Machine-learning estimates, not calculations

## AuSn (10-10)/ZrSiS (001) junction
ML-r2SCAN+rVV10 results
work of separation: 0.57 J/m²

## Hf2S (10-12)/Pd2Si (10-10) junction
ML-r2SCAN+rVV10 results
work of separation: 3.97 J/m²

## Au (001)/TiO2-terminated BaTiO3 (001)
ML-r2SCAN+rVV10 results
remark: this method failed a lab check: a work of adhesion's change between two substrates
work of separation: 0.96 J/m²

## BaZnO2 (01-12)/cubic CdS (100) junction
ML-r2SCAN+rVV10 results
work of separation: 1.07 J/m²